Machine-learning estimates, not calculations

1. Fd-3m LaRu2(110) on Pm-3m MgPd(110): ML-estimated r2SCAN+rVV10 work of interfacial separation 2.64 J/m^2
2. CuAl₂(101)/BaPd(111) stack: ML-estimated r2SCAN+rVV10 work of interfacial separation 1.88 J/m^2
3. V₃Sb(111)/Ru(0001) stack: ML-estimated r2SCAN+rVV10 work of interfacial separation 5.17 J/m^2
4. VNi₃(101)/ZrW₂(110) stack: ML-estimated r2SCAN+rVV10 work of interfacial separation 5.77 J/m^2